| crystal | space group | system | method | migration barrier E_m [eV] |
|---|---|---|---|---|
| NiIn2O5 | R-3 | In migration by the vacancy mechanism, charge: 2, path: the easiest | ML-r²SCAN+U on a learned potential's paths | 1.91 |
| Ca2Ti4Si3SnO18 | C2/c | Ca migration by the vacancy mechanism, charge: 2, path: the easiest | ML-HSE06 on a learned potential's paths | 2.32 |
| Ca1 Hg7 Te8 | F-43m | interstitial tellurium diffusion, path: the easiest | ML-HSE06 on a learned potential's paths | 0.22 |
| Pt2 Rb1 Se3 | R-3m | V_Pt migration, ion charge: 1, path: the easiest | ML-r²SCAN on a learned potential's paths | 1.39 |
| O2 Sn1 | Pbam | V_O migration, ion charge: -2, path: the easiest | ML-r²SCAN on a learned potential's paths | 1.14 |
| Al4 Mg1 O7 | C2/c | V_Mg migration, ion charge: 2, path: the easiest | ML-HSE06 on a learned potential's paths | 2.54 |
| ordered Ba0.75Ca0.25ZrO3 | P2 | V_Zr migration, ion charge: 2, path: the easiest | ML-HSE06 on a learned potential's paths | 3.17 |
| La2 O3 | Ia-3 | V_O migration, ion charge: -2, path: the easiest | ML-r²SCAN on a learned potential's paths | 0.75 |
| O9 Sr2 Ta5 | P4/mmm | interstitial oxygen diffusion, path: the easiest | ML-r²SCAN on a learned potential's paths | 0.73 |
| Ge2 Ta1 | Cmcm | interstitial germanium diffusion, path: the easiest | ML-r²SCAN on a learned potential's paths | 0.35 |
| orthorhombic SrBi4Ti4O15 | - | V_Ti migration, ion charge: 1, path: the easiest | ML-r²SCAN on a learned potential's paths | 2.46 |
| CsZr2N3 | P-3m1 | Zr migration by the interstitial mechanism, charge: 2, path: the easiest | ML-HSE06 on a learned potential's paths | 1.52 |
| B2 Mo1 | P6/mmm | V_B migration, path: the easiest | ML-r²SCAN on a learned potential's paths | 1.14 |
| Ce4 Na4 Rb3 S12 Tl1 | R-3m | interstitial cerium diffusion, ion charge: 1, path: the easiest | ML-r²SCAN on a learned potential's paths | 1.36 |
| Be1 O3 Zr1 | Pnma | V_O migration, ion charge: -2, path: the easiest | ML-HSE06 on a learned potential's paths | 0.76 |
| Ge7 O16 Ti1 | P21 | V_O migration, ion charge: -2, path: the easiest | ML-HSE06 on a learned potential's paths | 1.19 |
| Y2O3 | Ia-3 | O migration by the vacancy mechanism, charge: -2, path: the easiest | ML-HSE06 on a learned potential's paths | 0.97 |
| Ga4 O2 Y1 | I4/mmm | V_Ga migration, path: the easiest | ML-r²SCAN on a learned potential's paths | 0.39 |
| O16 Sr2 Zr7 | R-3 | V_Sr migration, ion charge: 2, path: the easiest | ML-r²SCAN on a learned potential's paths | 1.43 |
| Ge1 O16 Ti7 | P1 | V_O migration, ion charge: -2, path: the easiest | ML-r²SCAN on a learned potential's paths | 0.98 |
| In1 Sb1 | F-43m | interstitial indium diffusion, ion charge: 3, path: the easiest | ML-r²SCAN+rVV10 on a learned potential's paths | 0.65 |
| CuWO4 | P2/c | Cu migration by the vacancy mechanism, charge: 2, path: the easiest | ML-r²SCAN+U on a learned potential's paths | 1.47 |
| Cs2 Se3 Si1 | C2/m | interstitial silicon diffusion, ion charge: 1, path: the easiest | ML-r²SCAN on a learned potential's paths | 0.47 |
| Ag1 N1 Ti3 | Cmcm | interstitial nitrogen diffusion, path: the easiest | ML-r²SCAN on a learned potential's paths | 1.66 |
| Sr2Ta2O7 | Fd-3m | Sr migration by the vacancy mechanism, charge: 2, path: the easiest | ML-HSE06 on a learned potential's paths | 2.16 |
| ordered Ga0.5Al0.5As | I-42d | V_Al migration, ion charge: 3, path: the easiest | ML-HSE06 on a learned potential's paths | 1.89 |
| KPbSb | Pnma | K migration by the vacancy mechanism, path: the easiest | ML-r²SCAN+rVV10 on a learned potential's paths | 0.42 |
| O3 W1 | Fm-3m | interstitial oxygen diffusion, path: the easiest | ML-r²SCAN on a learned potential's paths | 0.89 |
| Cl1 F2 Ge1 Rb1 | P21/m | interstitial rubidium diffusion, ion charge: 2, path: the easiest | ML-r²SCAN+rVV10 on a learned potential's paths | 0.21 |
| NiZrO3 | R-3 | Ni migration by the interstitial mechanism, charge: 2, path: the easiest | ML-HSE06 on a learned potential's paths | 2.30 |
| O9 Sn1 Tl1 V3 | Pm-3m | interstitial oxygen diffusion, ion charge: -2, path: the easiest | ML-r²SCAN+U on a learned potential's paths | 1.01 |
| Co7 Mn1 | Fm-3m | interstitial cobalt diffusion, path: the easiest | ML-r²SCAN on a learned potential's paths | 0.23 |